Output of a DFT surrogate

ML-r2SCAN+rVV10 run on SiTe2 (Ibam, No. 72), (010) slab, from the bulk band edges finished: ionization potential = 5.16 eV
ML-DFT (r2SCAN) run on Zr2U2Ge4MoRh3 (P4/mmm) finished: bulk modulus = 150 GPa
ML-DFT (r2SCAN) run on Pd8AuSb2 (C2/m, No. 12) finished: plasma frequency = 4.45 eV
ML-r2SCAN+U and HSE06 run on Co2TeO6 (F222) finished: static dielectric constant = 9.7
ML-r2SCAN+rVV10 run on orthorhombic CsPbBr3 (010) covered by cubic PdCu3 (100) (remark: this method failed a lab check) finished: work of separation = 1.01 J/m²
ML-r2SCAN+rVV10 run on K2HfBr6 (Fm-3m, No. 225) finished: hole mass = 1.33 m_e
ML-hybrid DFT (HSE06) run on CuTaWO7 (Cc, No. 9) finished: estimated band gap = 2.14 eV
ML-GW (G0W0@HSE06) run on Al4N5H3 (P3, No. 143) finished: estimated band gap = 6.12 eV